Approximate values: calculated results with some random noise added.

The predicted complex binding energy for (B<sub>Mg</sub>–H<sub>i</sub>)[0] from B<sub>Mg</sub>[+1] + H<sub>i</sub>[−1] (positive means attraction) for a B–H defect pair (B<sub>Mg</sub>–H<sub>i</sub>) in magnesium oxide, using approximate PBE0, is about 3.9 eV.
According to approximate HSE06 hybrid DFT, the complex binding energy for (Al<sub>Si</sub>–O<sub>i</sub>)[−1] from Al<sub>Si</sub>[−1] + O<sub>i</sub>[0] (positive means attraction) for an Al–O defect pair (Al<sub>Si</sub>–O<sub>i</sub>) in 4H-silicon carbide (P6<sub>3</sub>mc, no. 186) equals about 0.24 eV.
Q: What is the approximate HSE06 hybrid DFT complex binding energy for E<sub>F</sub> at the CBM (positive means attraction) for Al on Si's site next to N on O's site in α-quartz SiO2 (P3221)? A: about -2.42 eV.
At the approximate HSE06 hybrid DFT level, the complex binding energy for (Al<sub>Si</sub>–F<sub>O</sub>)[+1] from Al<sub>Si</sub>[0] + F<sub>O</sub>[+1] (positive means attraction) for an Al–F defect pair (Al<sub>Si</sub>–F<sub>O</sub>) in zircon (ZrSiO<sub>4</sub>) is about 0.64 eV.
